We used a machine-learned model to estimate what the named method would give for every value below; these are not calculations or measurements. Some random noise has been added.

Next is a complex of the Ca_Si substitutional defect and Pd substituting for Ge at nearest-neighbour separation in SiGe, ordered as zinc blende (the real alloy is random), where ML-estimated HSE06 puts the pairing energy (isolated neutral defects minus neutral pair, positive if bound) at 1.66 eV.
Note that the ML-estimated r2SCAN segregation energy per atom (most stable interface position minus a position inside the semiconductor) for a single Au interstitial at the plane of contact between Ni4B3 and Si(001) (remark: an idealized interface) is -2.40 eV.
For the segregation energy (negative when the best interface site is more stable than a site inside the semiconductor) for the Hf_i defect at the buried interface of ZrH-covered Si(110) (remark: an idealized interface), the ML-estimated r2SCAN value is -2.6 eV.
ML-estimated r2SCAN segregation energy (dopant energy at the best interface site minus that inside the semiconductor) for the Nb/Si(110) interface with the Al-on-Si substitution (remark: an idealized interface): -1.33 eV.
The ML-estimated HSE06 prediction for the defect-defect binding energy of Li substituting for Hf directly beside P on the O sublattice in monoclinic HfO2 (remark: all defects neutral) is about 4.79 eV.
